Predictions of a model fitted to DFT:

Task: estimate the ML-r2SCAN+U result for BaNi3(CO3)4 (P-1) (absolute temperature 300 K).
Answer: percentage contribution of four-phonon processes to the scattering of heat-carrying phonons 16